{"compound": "Sm3AgSiS7", "space_group": "P63", "method": "ML-r2SCAN meta-GGA", "remark": "without LO-TO splitting", "maximum zone-center phonon frequency (no LO-TO splitting) [cm-1]": 554}
{"compound": "Mg2InNbN4", "space_group": "P212121", "method": "ML-r2SCAN+rVV10", "remark": "without LO-TO splitting", "maximum zone-center phonon frequency (no LO-TO splitting) [cm-1]": 821}
{"compound": "Ti3Sb4", "space_group": "No. 12", "method": "ML-r2SCAN+rVV10", "remark": "without LO-TO splitting", "maximum zone-center phonon frequency (no LO-TO splitting) [cm-1]": 282}
{"compound": "KCoF3", "space_group": "Pm-3m", "method": "ML-r2SCAN+U", "remark": "without LO-TO splitting", "maximum zone-center phonon frequency (no LO-TO splitting) [cm-1]": 435}